Neural-network predictions for possibly hypothetical materials (not first-principles results).

The Mg_i defect in magnesium zinc mercury selenide Mg6ZnHgSe8 (space group #2) was studied in ML-r²SCAN with HSE06 band edges (remark: further charges may be stable), where its transition level above valence band (+1/0) equals 2.2 eV.

Within ML-r²SCAN+rVV10, a-Sr0.62Hf0.38O1.38 (remark: a learned potential made the glass) is found to have a formation energy of -3.4 eV/atom.

Pnma Co2Si(100) on Fd-3m Lu2Ti2O7(100) was studied in ML-r²SCAN+rVV10 with HSE06 band edges (remark: this method failed a lab check), where its electron barrier equals 1.1 eV.

Within an ML model of the study of adsorption in HSE06 (starting from r²SCAN's structures), the (0001) surface of RuCoZn6 (space group P-3m1) is found to have an adsorption energy of CH3 by HSE06 of 0.8 eV.

Within ML-r²SCAN, from the Fermi surface, the yttrium nickel silicide Y3Ni6Si2 (space group #229) is found to have a mean plasma frequency of 1.8 eV.

The (012) surface of lutetium copper oxide Lu3CuO5 (space group #11) (from the bulk band edges) was studied in ML-r2SCAN meta-GGA, where its ionization potential equals 5.0 eV.

a Mo2N/ZnS (001) Schottky junction was studied in ML-r2SCAN meta-GGA, where its interface energy equals 1.1 J/m².

Sr3Sc3TaSi2O14 (space group #150) (evaluated at temperature T = 300 K) was studied in ML-r2SCAN meta-GGA, where its isotopically pure lattice thermal conductivity equals 1.8 W/(m K).

Within ML-r2SCAN meta-GGA, the (100) surface of cesium rubidium hafnium oxide Cs3RbHfO4 (space group #46) is found to have an ionization potential of 2.7 eV.

intermetallic ScTi2Rh2 (space group #139) was studied in ML-r2SCAN meta-GGA, where its plasma frequency equals 3.3 eV.

Within ML-HSE06 + spin-orbit coupling, the Si0.03125Ge0.96875–Si0.96875Sn0.03125 heterointerface on a (110) Al0.9375Ga0.0625P substrate (remark: this method failed a lab check) is found to have an electron barrier from the first layer into the second of -0.2 eV.

the sodium manganese oxide Na3MnO4 (space group #62) was studied in ML-r2SCAN meta-GGA, where its shear modulus equals 22 GPa.

Within ML-HSE06 hybrid DFT, the (10-10) surface of iron scandium oxide FeSc15O24 (space group #148) (from the bulk band edges) is found to have an ionization potential of 6.5 eV.

Within ML-r2SCAN meta-GGA, the neutral V_N defect in gallium hafnium tantalum nitride Ga2HfTaN5 (space group #7) (μ_N at the N-rich limit) is found to have a formation energy of 2.5 eV.

Within ML-r2SCAN meta-GGA, the cesium rubidium gallium sulfide CsRbGa2S6 (space group #36) is found to have an electronic permittivity by r2SCAN of 4.0.

P-4m2 HgCdTe2(100) [zincblende (110)] on Pa-3 PtAs2(100) was studied in ML-r²SCAN+rVV10 with HSE06 band edges, where its valence offset (film less substrate) equals -0.1 eV.

intermetallic MgTi5In4(012) (space group #38) was studied in ML-r2SCAN meta-GGA, where its surface energy equals 1.3 J/m².

Within ML-r2SCAN meta-GGA, the interface between crystalline NbW and a-HfO2 (remark: a learned potential made the glass; this method failed a lab check) is found to have an effective work function of 3.9 eV.

a-Ge0.1Si0.1As0.24Te0.56 was studied in ML-r²SCAN+rVV10 (remark: a learned potential made the glass), where its Young's modulus equals 20 GPa.

Within an ML model of a dielectric-dependent hybrid + spin-orbit coupling, the β-Al1.5In0.5O3–β-AlIn0.25Ga0.75O3 heterointerface on a (−201) β-Ga2O3 substrate (remark: this method failed a lab check) is found to have a hole barrier from the first layer into the second of 0.0 eV.

Sr0.69Fe0.31 amorphous alloy was studied in ML-r2SCAN meta-GGA (remark: a learned potential made the glass), where its formation energy equals 0.2 eV/atom.

a Ti2Pd/CdTe (001) Schottky junction was studied in ML-r2SCAN meta-GGA, where its interface energy equals 0.4 J/m².

Within ML-r²SCAN+rVV10, Pm-3m YPt3(100) on Pm-3m SrTiO3(110) (remark: this method failed a lab check) is found to have a work of separation of 1.9 J/m².

a V3Ir/Si (001) Schottky junction, with Al segregated at the interface was studied in ML-r2SCAN meta-GGA, where its interface energy equals 0.9 J/m².